Rough figures, taken from calculations and perturbed at random

Calculations on substitutional Hf on the Si site in the first coordination shell of C substituting for O in α-quartz SiO2 with approximate HSE06 (remark: C_O–Hf_Si(-1) has rearranged away from the named sites; C_O–Hf_Si(-2) has rearranged away from the named sites) yield a -1/-2 level below the conduction band minimum of 2.38 eV.

With approximate r2SCAN, we obtain for the -3 state of substitutional La on the Al sublattice diffusing with a Al vacancy in AlN [P63mc] (wurtzite) an energy barrier for diffusion (excluding formation) (within the (0 0 1) plane) of 3.14 eV.

Calculations on a single In atom replacing Hf in the first coordination shell of Ta substituting for Hf in monoclinic HfO2 with approximate HSE06 yield a binding energy in the neutral charge state of 4.67 eV.

Calculations on the Ge_Ga-Sn_Ga complex in β-Ga2O3 with approximate HSE06 yield a binding energy evaluated at the conduction band's bottom of -0.4 eV.

With approximate HSE06, we obtain for Cd substituting for Ga next to a missing Ga atom in zinc-blende GaP (remark: Cd_Ga–v_Ga can rearrange into a lower defect; v_Ga can rearrange into a lower defect) a binding energy (positive if they attract) (Cd_Ga(-1) + v_Ga(-2) → Cd_Ga–v_Ga(-3)) of -0.37 eV.

Calculations on Sr on the Hf sublattice paired with one C atom in place of a host O atom at nearest-neighbour distance in Hf0.5Zr0.5O2 in hafnia's polar orthorhombic form, with Hf and Zr in alternate (001) planes with approximate HSE06 yield a (-3/-4) level measured from the valence band maximum of 3.44 eV.

Calculations on the V_S-V_S complex in zinc-blende ZnS [F-43m] with approximate HSE06 yield a binding energy (positive if they attract) (v_S(+2) + v_S(+2) → v_S–v_S(+4)) of -1.69 eV.

With approximate HSE06, we obtain for a silicon atom occupying a gallium site paired with a V_N vacancy in wurtzite GaN (remark: Si_Ga–v_N(+4) may not be converged) a fixed-charge binding energy for Si_Ga(+1) + v_N(+3) → Si_Ga–v_N(+4) of -1.24 eV.

Calculations on mobile interstitial Ag in the +2 charge state in α-Al2O3 (unpaired electrons: 1) with approximate r2SCAN yield a kinetic barrier to long-range diffusion (in all three dimensions) of 1.68 eV.

Calculations on the 1NN complex of a single Ge atom replacing Zr with a vacancy on the Zr sublattice in monoclinic ZrO2 with approximate HSE06 (remark: the host may rearrange around Ge_Zr–v_Zr(-2); Ge_Zr–v_Zr(-4) may not be converged) yield a transition level for -2/-4 relative to the VBM of 2.21 eV.

With approximate HSE06, we obtain for the Sc-on-Si substitution next to N on the C sublattice in 4H-SiC (remark: at or just beyond a band edge in HSE06) a ε(+1/0) referenced to the valence band edge of -0.43 eV.

With approximate HSE06, we obtain for N on O's site next to Sn on Ga's site in crystalline InGaZnO4, with Ga and Zn ordered in rows a transition level above valence band (+1/0) of 0.92 eV.

With approximate HSE06, we obtain for Sn in place of one In atom beside Mo substituting for In in bixbyite In2O3 a binding energy (attraction positive) for Mo_In(+3) + Sn_In(+1) → Mo_In–Sn_In(+4) of -1.08 eV.

With approximate HSE06, we obtain for a Mn atom at an interstitial site in silicon a thermodynamic charge transition level (+1/0) from the valence band of 1.07 eV.

With approximate HSE06, we obtain for hafnium substituting for silicon in beta-Si3N4 (remark: some electrons of Hf_Si(-2) may be the host's own) a position of the -1/-2 level above the VBM of 4.99 eV.

With approximate HSE06, we obtain for Se occupying one As site in the first coordination shell of substitutional Ga on the As site in ZB GaAs a binding energy for all-neutral constituents of 1.3 eV.